monoclinic Y₂N₂Te (C2/c, no. 15) | ML-r2SCAN meta-GGA | clamped-ion dielectric permittivity ε(∞) 9.5
monoclinic CrLiP₂S₆ (C2/c, no. 15), migration of the sulfur interstitial, path: the easiest | ML-HSE06 on a learned potential's paths | migration barrier 0.69 eV
triclinic NaYIn₇Si₉MoO₃₂ (P1̄, no. 2) | ML-r2SCAN meta-GGA | formation energy per atom -2.56 eV/atom
glassy GeSbSeS (atomic ratio Ge:Sb:Se:S = 19:20:57:4) | ML-r2SCAN+rVV10 (remark: a learned potential made the glass) | energy of formation from the elements -0.20 eV/atom
monoclinic IrFe₂Zn₆ intermetallic (C2/m, no. 12) | ML-r2SCAN meta-GGA | predicted energy gap 0.00 eV
cubic NaAcSe₂ (sodium actinium selenide) (Fd3̄m, no. 227), neutral vacant selenium site (Va_Se), under selenium-rich conditions | ML-r2SCAN+rVV10 | E_f 4.99 eV
glassy Si–Al–O–N (35.3 at.% Si, 2.3 at.% Al, 39.3 at.% O and 23.1 at.% N) | ML-r2SCAN meta-GGA (remark: a learned potential made the glass) | form. energy -2.12 eV/atom
amorphous Sc58Hf42 oxide | ML-r2SCAN+rVV10 (remark: a learned potential made the glass) | elastic modulus 144 GPa